ML-r2SCAN+rVV10 gives Pd$_3$B(001) grown on cubic ZrO$_2$(111) (remark: this method failed a lab check) a W$_{sep}$ of 1.21 J/m².

ML-r2SCAN+rVV10 gives MoC(10-10) grown on Xe(100) (remark: this method failed a lab check) a W$_{sep}$ of 0.16 J/m².

ML-r2SCAN+rVV10 predicts that TiCoSb(110) grown on Si(111), coincidence cell 2 (remark: this method failed a lab check) has a W$_{sep}$ of 2.65 J/m².

ML-r2SCAN+rVV10 gives Pnma SrRuO3(010) on R-3m Bi(01-12), fit 2 (remark: this method failed a lab check) a W$_{sep}$ of 1.19 J/m².

ML-r2SCAN+rVV10 gives FeP$_2$(010) grown on BaSnO$_3$(100) (remark: this method failed a lab check) a W$_{sep}$ of 1.45 J/m².

ML-r2SCAN+rVV10 gives R-3m PtCoO2(01-12) on Im-3m W(100) (remark: this method failed a lab check) a W$_{sep}$ of 4.14 J/m².

ML-r2SCAN+rVV10 gives I-43m Li3NbO4(110) on P-3m1 SrZn2As2(10-11) (remark: this method failed a lab check) a W$_{sep}$ of 0.60 J/m².

ML-r2SCAN+rVV10 predicts that TiAl(101) grown on RuAl$_2$(111) (remark: this method failed a lab check) has a W$_{sep}$ of 3.08 J/m².